At the ML-r2SCAN+rVV10 level, MgO2H2(0001) (P-3m1) grown on ScSe(100) (Fm-3m) (remark: this method failed a lab check) shows a work per unit area to separate the interface into two free surfaces of 0.4 J/m².

According to ML-LDA, SrY8Ti8In9Si in Pmmm has a shear modulus of 42 GPa.

At the ML-HSE06 level, MgZnAsNF10 in C2/c shows an electronic dielectric constant of 2.0.

At the ML-r2SCAN+rVV10 with HSE06 band edges level, a SiO2(100) (P4_12_12)/Mg3NF3(100) (Pm-3m) junction shows a valence-band offset (film minus the substrate) of -1.9 eV.

According to ML-PBEsol, BiMgF5 in P21/c has a shear modulus of 28 GPa.

At the ML-r²SCAN level, MoO2Cl2·H2O in Pmn21 (at 300 K) shows an isotopically pure lattice thermal conductivity of 1.5 W/(m K).

At the ML-HSE06 level, magnesium gallium silicide (MgGaSi) in Pnma shows a predicted bandgap energy of 0.0 eV.

At the ML-r2SCAN+rVV10 level, Se0.66As0.19Zr0.15 glass (remark: a learned potential made the glass) shows a ΔE_f of -0.5 eV atom⁻¹.

According to ML-r2SCAN+rVV10, Hg3In2Se3S3 in R3 has a predicted bandgap energy of 0.6 eV.

At the ML-r²SCAN level, calcium neodymium copper oxide (CaNd2CuO5) in Cmm2 (remark: without LO-TO splitting) shows a highest phonon wavenumber at q = 0 (without LO–TO splitting) of 621 1/cm.

At the ML-r2SCAN+rVV10 with HSE06 band edges level, a LaInO3(110) (Pnma)/Ba5Nb4O15(0001) (P-3m1) junction shows a valence-band offset (film minus the substrate) of 0.7 eV.

At the ML-r2SCAN+rVV10 level, C6H18AsCl2NTl2 in P-1 shows an electron effective mass m* of 1.4 m0.